- bismuth trisulfide (space group R-3m), S-on-Bi antisite (SBi), at the allowed chemical potentials that minimize its formation energy: ML-r2SCAN+rVV10 with HSE06 band edges (remark: further charges may be stable) formation energy with the Fermi level at midgap 1.19 eV
- Sn4Ba4O11 (space group P1), Co at an interstitial site (Co(i)): an ML model of the study of a defect (r2SCAN, against HSE06's band edges) (remark: further charges may be stable) mid-gap defect formation energy in the most favourable chemical-potential limit 2.32 eV